Output of a DFT surrogate for real and hypothetical materials:

ML-PBEsol run on CrPd3Pt12 (space group #123) finished: electron-phonon resistivity at 300 K = 21.5 uOhm cm